{"compound": "Sr2Hf2Mg2GaPO8", "space_group": "#186", "method": "ML-r²SCAN", "r2SCAN electronic dielectric constant": 4.26}